Surrogate-model predictions

crystal	space group	case	theory	remark	result
beta-Ga2O3	C2/m	Ti_Ga substitutional defect next to the P_Ga substitutional defect	surrogate HSE06	shallow levels aren't counted	ε(+2/+1) above the valence band maximum 3.61 eV
beta-Si3N4	P63/m	nearest-neighbor pair of Zr at a Si site and C at a Si site	ML-HSE06	shallow levels aren't counted	ε(-2/-3) above the valence band maximum 4.93 eV
bixbyite In2O3	Ia-3	Cl_O-Zr_In pair	ML-predicted HSE06	-	neutral complex dissociation energy -0.59 eV
m-ZrO2	-	Te_O-Ni_i pair	estimated HSE06	-	complex binding energy with E_F at mid-gap 0.6 eV
ferroelectric orthorhombic HfO2	-	Al on Hf's site next to interstitial Hf	surrogate HSE06	-	binding energy (positive if they attract) (Fermi level at the host's own trapped hole's level) 1.21 eV
diamond-cubic Ge	Fd-3m	Pt-on-Ge substitution adjacent to one C atom in place of a host Ge atom	estimated HSE06	-	pair binding energy at total charge -1 0.38 eV
AlAs	F-43m	Ag on Al moving with a neighbouring V_Al in charge state -5, zinc-blende	ML-estimated r2SCAN	-	diffusion barrier 1.77 eV
SiC	F-43m	Cr migration by the interstitial mechanism, 3C, charge +3	surrogate r2SCAN	-	activation energy for migration 3.24 eV
alpha-quartz GeO2	P3121	Mg_Ge substitutional defect next to the Ti-on-Ge substitution	estimated HSE06	-	energy released by the reaction Mg_Ge(-1) + Ti_Ge(0) → Mg_Ge–Ti_Ge(-1) 0.49 eV
wurtzite AlN	P63mc	N_i defect paired with one Fe atom in place of a host Al atom at nearest-neighbour distance	ML-estimated HSE06	shallow levels aren't counted	depth of the +2/+1 level below the CBM 5.09 eV
α-Al2O3	R-3c	complex of substitutional Br on the O sublattice and a Hf_Al substitution	ML-predicted HSE06	-	defect-pair binding energy for Br_O(+1) + Hf_Al(-1) → Br_O–Hf_Al(0) 1.48 eV
cuprite Cu2O	-	W interstitial in the +1 charge state	surrogate HSE06	-	migration barrier 0.96 eV
low quartz (SiO2)	-	Y_Si-O_i pair	surrogate HSE06	-	equilibrium binding energy at the valence band's top 1.85 eV
zinc-blende BAs	-	Si_As-Ta_B complex	estimated HSE06	shallow levels aren't counted	ε(0/-1) above the valence band maximum 1.8 eV
zircon-type ZrSiO4	-	one Co atom in an interstitial position directly beside a single Hf atom replacing Si	ML-estimated HSE06	shallow levels aren't counted	+2/+1 charge-state transition energy above the VBM 2.85 eV
hexagonal La2O3	-	Se substituting for O with the W-on-La substitution as its nearest neighbour	ML-HSE06	-	neutral binding energy 1.11 eV
rutile (TiO2)	-	first-neighbour pair formed by Ni at an interstitial site and the Lu-on-Ti substitution	ML-estimated HSE06	shallow levels aren't counted	(+2/+1) level measured from the valence band maximum 0.34 eV
tetragonal SrTiO3	I4/mcm	complex of a Br atom occupying an O site and a Cl_O substitution	ML-HSE06	-	complex binding energy, Br_O(+3) + Cl_O(+1) → Br_O–Cl_O(+4) -0.07 eV
wurtzite GaN	-	V_N defect and an empty N lattice site side by side	surrogate HSE06	-	energy lowering upon pairing, v_N(0) + v_N(0) → v_N–v_N(0) 1.07 eV
silicon	-	Ge-on-Si substitution and the F_Si substitutional defect on neighbouring sites	ML-estimated HSE06	shallow levels aren't counted	ε(0/-1) referenced to the valence band edge 0.97 eV
romarchite (SnO)	-	single La atom replacing Sn and Mg substituting for Sn on neighbouring sites	ML-estimated HSE06	-	binding energy, neutral complex from neutral partners 0.39 eV
InGaZnO4	P2/m	complex of substitutional Lu on the Zn site and Ta at a site normally held by Zn at nearest-neighbour separation, an ordered alloy	surrogate HSE06	-	binding energy (attraction positive) for Lu_Zn(+1) + Ta_Zn(+1) → Lu_Zn–Ta_Zn(+2) -0.1 eV
zinc-blende GaAs	F-43m	Ga_As-Na_i complex	ML-predicted HSE06	shallow levels aren't counted	position of the +1/0 level above the VBM 0.17 eV
MgO	Fm-3m	nearest-neighbor pair of interstitial sodium and carbon on the oxygen site	ML-HSE06	-	binding energy of the neutral pair 3.88 eV